Surrogate-model predictions

We ran ML-HSE06 on the 1NN complex of the In monovacancy with the Y_In substitutional defect in In0.5Ga0.5As, with In and Ga in alternate (001) planes (the real alloy is mostly random) and found that its energy released by the reaction Y_In(0) + v_In(-2) → Y_In–v_In(-2) is 0.18 eV.
We ran estimated HSE06 on the Co interstitial and the Na_i defect side by side in diamond cubic Si and found that its binding energy of the pair in charge state 0 is 0.23 eV.